Predictions of a model fitted to DFT for materials that may not exist.

Mg2IrAl3 intermetallic in P63/mmc, #194 | ML-DFT (r2SCAN) | bulk modulus K: 108 GPa
Pt3Cd/amorphous SiO2 interface | ML-DFT (r2SCAN) (remark: a learned potential made the glass) | W_sep (unrelaxed): 0.43 J/m^2
interface of In0.0625Al0.0625Ga0.875As0.9375Sb0.0625 with GaAs on InP(110) | ML-HSE06+SOC (remark: this method failed a lab check) | ΔEv (first layer relative to the second layer): 0.01 eV
P6222 NbGe2(0001) on C2/m Al2O3(100) | ML-r²SCAN+rVV10 with HSE06 band edges (remark: this method failed a lab check) | n-SBH: 2.47 eV